These calculated values have been blurred a little, so none is exact

Task: estimate the approximate HSE06 hybrid DFT result for a pair made of a substitutional Si impurity at the Hf site and a substitutional Si impurity at the Hf site (Si_Hf–Si_Hf) in ferroelectric orthorhombic HfO₂.
Answer: complex binding energy for neutral pair from neutral constituents (energy cost of separating the pair) 0.58 eV